A fitted model's guesses for real and hypothetical materials

compound & space group & functional & bulk elastic modulus [GPa] \\
\hline
monoclinic RaLiFeP₂O₈ & P2₁/c & ML-r2SCAN+U & 73 \\
orthorhombic MoNi₁₈In₃Mn₂ & Amm2 & ML-r²SCAN & 186 \\
tetragonal Zn₂OSe & P4₁2₁2 & ML-r2SCAN+rVV10 & 93 \\
triclinic ZrHfTe₂S₂O₁₂ & P1̄ & ML-r2SCAN+rVV10 & 43.1 \\